Estimates, from a fitted model

The ML-estimated atomic volume of K6Ti2Se6O, for what it's worth, is 30.6 Å³. The ML-estimated atomic volume of B2FeH3O10, for what it's worth, is 11.18 Å³. The ML-estimated atomic volume of Na4Mo3Si3S4N3O10, for what it's worth, is 15.56 Å³. The ML-estimated atomic volume of Tm4CoCu4O11, for what it's worth, is 11.59 Å³. The ML-estimated atomic volume of Sm2ZnPbO5, for what it's worth, is 14.61 Å³. The ML-estimated atomic volume of VH14C2Br2O2F4, for what it's worth, is 10.78 Å³. The ML-estimated atomic volume of orthorhombic NdCaPb (Pnma), for what it's worth, is 33.3 Å³. The ML-estimated atomic volume of Ba4Ge3I2, for what it's worth, is 36.0 Å³. The ML-estimated atomic volume of Nb9Ni1.96Fe0.04Se6, for what it's worth, is 17.15 Å³. The ML-estimated atomic volume of Cu2TeBr2O3, for what it's worth, is 19.21 Å³.